Machine-learning estimates, not calculations

- cubic InP (110) covered by C40 TaGe2 (10-10): ML-estimated r2SCAN+rVV10 (remark: this method failed a lab check: work of separation) ideal work of separation 1.61 J/m²